ML-r²SCAN+rVV10 gives a-(La2O3)0.232(SiO2)0.397(TiO2)0.278(Ta2O5)0.093 (remark: a learned potential made the glass) a mass density of 5.11 g/cm3.